Approximate values from a learned model for possibly hypothetical materials.

ML-DFT-r2SCAN run on Ga3Ru gate electrode on ZrO2 (remark: a learned potential made the glass) finished: unrelaxed work of separation = 0.94 J/m²
ML-r2SCAN+rVV10 run on TlCs4As5 (I4/mmm, #139), (110) surface finished: surface energy = 0.25 J/m2
ML-r2SCAN+rVV10 with HSE06 band edges run on P-3m1 Ag2BaS2(0001) on P2/c YTaO4(010) finished: valence offset (film less substrate) = 3.36 eV
ML-DFT-HSE06 run on Sr2Mg7Ge (Pmma, #51) finished: estimated band gap = 0.00 eV
ML-r2SCAN+rVV10 run on Y(0001)/SrSnO3(001) stack (remark: this method failed a lab check) finished: work of separation = 4.20 J/m²
ML-HSE06+SOC run on GaAs0.9375P0.0625/ZnS on GaSb(001) (remark: this method failed a lab check) finished: electron barrier from the first layer into the second = 0.38 eV
ML-r2SCAN+rVV10 run on Hf4SiC2 (Cmcm, #63), (130) surface finished: work function = 4.03 eV
ML-r2SCAN+U run on MgMn2(PO4)2F2 (P-1) finished: bulk modulus = 99 GPa